# Surrogate-model predictions for materials that may not exist (not calculations)

ML-r2SCAN meta-GGA run on Ag₆CoS₄ (space group No. 186), temperature: 300 K finished: isotopically pure lattice thermal conductivity = 0.40 W/(m K)